compound & method & remark & work of separation [J/m²] \\
\hline
stack of two MgAl2Se4 monolayers & ML-r2SCAN+rVV10 & this method failed a lab check & 0.234 \\
stack of two Pu2SeI2 monolayers & ML-r2SCAN+rVV10 & this method failed a lab check & 0.243 \\
stack of two V3IS8 monolayers & ML-r2SCAN+rVV10 & this method failed a lab check & 0.295 \\
stack of two FePdSe4 monolayers & ML-r2SCAN+rVV10 & this method failed a lab check & 0.486 \\
stack of two SiAs monolayers & ML-r2SCAN+rVV10 & this method failed a lab check & 0.257 \\
bilayer Na2Ti(OH)6 & ML-r2SCAN+rVV10 & this method failed a lab check & 0.490 \\
stack of two Ca2CuO2Br2 monolayers & ML-r2SCAN+rVV10 & this method failed a lab check & 0.274 \\